Estimates, from a fitted model

For each compound: ML-estimated band-gap energy [eV]; ML-estimated ΔH_f [eV per atom]; ML-estimated shear modulus μ [gigapascals]; ML-estimated total thermal conductivity [W/(m K)]; ML-estimated volume per atom [Å³]
Er0.7Y0.3Ni0.96Sb: 0.13, -0.97, 59, 2.7, 20.6
Cl9Cs5Nb2S4 [Immm]: 2.3, -1.74, 7.5, 0.56, 31.1
Y4TiS3.9Se0.1O4: 0.9, -3.03, 44.9, 2.0, 17.50
Cs2Hg2P2Se11Yb2: 1.7, -0.94, 11.4, 0.59, 29.2
CuIn0.67Ga0.33S2: 1.7, -0.65, 28.9, 3.4, 20.4
BaMgN2Zn: 2.0, -0.65, 47.6, 2.6, 16.07
Be3Cs2HgS5: 3.2, -1.15, 20.0, 0.9, 23.3
GeS6Zn8 [Pna2_1]: 2.4, -0.78, 32.2, 2.2, 19.45